Source of all values: a machine-learned model estimating the named method's output, not calculations or measurements. Some random noise has been added.

If estimated HSE06 is used for the complex formed when an extra W atom between lattice sites joins the vacancy-dopant cluster In3V in diamond cubic Si (Fd-3m), the resulting incremental binding energy (separate cluster and interstitial minus the combined complex, all neutral) is about 1.7 eV.
Applied to one Na atom in an interstitial position at the interface of LaGe (relaxed from COD 7222537) on Si (110) (remark: an idealized interface), estimated r2SCAN gives the segregation energy (dopant energy at the best interface site minus that inside the semiconductor) as -0.9 eV.
We report the estimated r2SCAN+rVV10 relaxed work of separation (cost per unit area of detaching the film, with the impurity on the more favourable face) for the Mo (110)/ScPO4 (100) stack with B at 11.8 atoms per nm² between the layers (remark: this method failed a lab check: a work of adhesion's change between two substrates) as 0.6 J m⁻².
For the interstitial trapping energy of the Au interstitial added to the P2V complex in diamond cubic Si (Fd-3m) (remark: all defects neutral), estimated HSE06 yields 5.2 eV.
Within the estimated HSE06 approximation, the stepwise interstitial binding energy for the Al4V cluster in germanium (Ge) with Pt at an interstitial site attached (remark: all defects neutral) takes the value 4.1 eV.
With exchange and correlation described by estimated HSE06, the association energy for neutral pair from neutral constituents (isolated defects minus complex) for Se on Si's site next to interstitial Sc in zinc-blende SiGe (F-43m, an ordered alloy) is 1.1 eV.
The estimated HSE06 result for the E_b for neutral pair from neutral constituents (energy cost of separating the pair) of Ca on Ge's site next to Cr on Ge's site in zinc-blende SiGe (F-43m, an ordered alloy) is 1.34 eV.
The entry for the Bi-on-Si substitution where Mo meets Si (001) (remark: an idealized interface) records the estimated r2SCAN energy of segregation (dopant at the optimal interface site minus dopant in the semiconductor) as -0.26 eV.
Going by estimated r2SCAN, the interface segregation energy for substitutional Se on the Si site at the interface between alpha-FeSi2 and Si (001) (remark: an idealized interface) should be about -1.5 eV.
For a system consisting of Ti2N (101) covered first with 7.0e14 Ti atoms per square centimetre and then with TiAl (101) (remark: this method has passed no lab check, and failed one on pairs that react), the estimated r2SCAN+rVV10 relaxed separation work is about 4.0 J m⁻².
Going by estimated r2SCAN, the relaxed work of separation (cost per unit area of detaching the film, with the impurity on the more favourable face) for an interface holding 1.1e15 H atoms per square centimetre between Mg (0001) and B-ended VB2 (0001) (remark: not checked against measurements) should be about 1.1 J m⁻².
For barium on the zinc site complexed with lithium on the zinc site (Ba_{Zn}–Li_{Zn}) in IGZO (P2/m, an ordered alloy), the binding energy of the complex (positive = bound) for neutral pair from neutral constituents expected from estimated HSE06 is 0.9 eV.
System: Mg on Si's site next to Se on Si's site in diamond cubic Si (Fd-3m); functional: estimated HSE06; binding energy (positive if they attract) (between neutral defects): 2.8 eV.
If estimated r2SCAN+rVV10 is used for an interface holding a sheet density of 6.1e14 C atoms per cm² between In (101) and ScPO4 (100) (remark: this method failed a lab check: a work of adhesion's change between two substrates), the resulting relaxed separation work (lower of the values for leaving the impurity on the film or on the substrate) is 0.39 J m⁻².
The predicted dopant segregation energy for a single Li interstitial at the interface of YRh2 on SiGe (001) (remark: an idealized interface), using estimated r2SCAN, is -0.4 eV.
Q: What is the estimated r2SCAN interfacial dopant segregation energy for the YZn3 (relaxed from COD 2106397)/Si (110) heterointerface hosting interstitial Al (remark: an idealized interface)? A: -2.27 eV.
The table lists the estimated HSE06 neutral-interstitial binding energy for an extra B atom between lattice sites bound to a single AlV defect in diamond-cubic germanium (Fd3̄m) as 5.2 eV.
Density functional theory with estimated r2SCAN puts the work of separation (relaxed separated slabs minus the joined interface, per unit area, with the impurity on its preferred side) for a layer of CuAu (101) on a substrate of ZnF2 (110) with a sheet density of 3.2e14 Cl atoms per cm² sandwiched between them (remark: not checked against measurements) at about 0.1 J m⁻².
